Estimated by a model fitted to DFT

| Formula | Case | Theory | Association energy (Ag<sub>Ga</sub><sup>-</sup> + Vac<sub>Ga</sub><sup>-</sup> ⇌ (Ag<sub>Ga</sub>-Vac<sub>Ga</sub>)<sup>2-</sup>, isolated defects minus complex) [eV] |
|---|---|---|---|
| Ga1 N1 | Ag-vacancy pair (Ag<sub>Ga</sub>–Vac<sub>Ga</sub>) | ML-HSE06 | 0.56 |